Estimated by a model fitted to DFT

With surrogate r²SCAN+rVV10, we obtain for YB12(111) on Ta(110) a work of separation W_sep of 7.52 J m⁻². Calculations on K2PtCl6(110) on MgAl2Se4(0001) with surrogate r²SCAN+rVV10 yield a work of separation W_sep of 0.15 J m⁻². Calculations on Rh2P(111) on ZrTe(11-20) with surrogate r²SCAN+rVV10 yield a work of separation W_sep of 2.28 J m⁻². With surrogate r²SCAN+rVV10, we obtain for Zr(0001)/YPO4(100) (remark: this method failed a lab check: a work of adhesion's change between two substrates) a work of separation W_sep of 1.46 J m⁻². Calculations on Pm-3m CoAl(111) on P63mc CdS(0001)A with surrogate r²SCAN+rVV10 (remark: this method failed a lab check: work of separation) yield a work of separation W_sep of 2.11 J m⁻². With surrogate r²SCAN+rVV10, we obtain for ThRh3(100) on Ni3S2(10-11) a work of separation W_sep of 3.3 J m⁻². Calculations on MoB2(10-14) on Ag(110) with surrogate r²SCAN+rVV10 yield a work of separation W_sep of 2.29 J m⁻². With surrogate r²SCAN+rVV10, we obtain for Cr2AlC(0001) on CaF2(110) (remark: this method failed a lab check: work of separation) a work of separation W_sep of 0.64 J m⁻². With surrogate r²SCAN+rVV10, we obtain for W(110) on N-ended Ti3AlN(001) (antiperovskite structure) (remark: this method has passed no lab check, and failed one on pairs that react) a work of separation W_sep of 4.05 J m⁻². Calculations on I-4 Ti3Ge(110) on Pm-3m TbHg(111) with surrogate r²SCAN+rVV10 yield a work of separation W_sep of 2.67 J m⁻². With surrogate r²SCAN+rVV10, we obtain for Ca(100) on HfW2(111) a work of separation W_sep of 2.38 J m⁻². Calculations on PtSi(101) on BiI3(01-12) with surrogate r²SCAN+rVV10 (remark: this method failed a lab check: work of separation) yield a work of separation W_sep of 0.91 J m⁻². Calculations on Y2C3(110) on CdTe(110) with surrogate r²SCAN+rVV10 (remark: this method failed a lab check: work of separation) yield a work of separation W_sep of 1.5 J m⁻². With surrogate r²SCAN+rVV10, we obtain for Ta(110) on Sr3V2O8(0001) (remark: this method failed a lab check: work of separation) a work of separation W_sep of 1.17 J m⁻². With surrogate r²SCAN+rVV10, we obtain for I4/mcm Mo2B(101) on Cmce Ga(001) a work of separation W_sep of 3.48 J m⁻². With surrogate r²SCAN+rVV10, we obtain for Amm2 BaTiO3(010) on Pnma Sb2S3(100) a work of separation W_sep of 0.56 J m⁻². Calculations on LaSn3(110) on Ca2SnO4(101) with surrogate r²SCAN+rVV10 (remark: this method failed a lab check: work of separation) yield a work of separation W_sep of 1.31 J m⁻². With surrogate r²SCAN+rVV10, we obtain for Fm-3m Pb(110) on P42/nmc ZrO2(001) (remark: this method failed a lab check: work of separation) a work of separation W_sep of 0.46 J m⁻². Calculations on TiC(100) on PrB6(111) with surrogate r²SCAN+rVV10 yield a work of separation W_sep of 1.79 J m⁻². Calculations on P63/mmc Ti(10-10) on P63/mmc MoSe2(0001) with surrogate r²SCAN+rVV10 (remark: this method failed a lab check: work of separation) yield a work of separation W_sep of 1.77 J m⁻². Calculations on FeSn(0001) on TlInS2(0001) with surrogate r²SCAN+rVV10 (remark: this method failed a lab check: work of separation) yield a work of separation W_sep of 0.39 J m⁻². Calculations on R-3m PtTe(0001) on Immm Nb3B4(001) with surrogate r²SCAN+rVV10 yield a work of separation W_sep of 2.32 J m⁻². Calculations on CaPtO3(011) on KN3(001) with surrogate r²SCAN+rVV10 yield a work of separation W_sep of 1.09 J m⁻². Calculations on Rh(111)/VB(111) with surrogate r²SCAN+rVV10 (remark: this method has passed no lab check, and failed one on pairs that react) yield a work of separation W_sep of 5.15 J m⁻².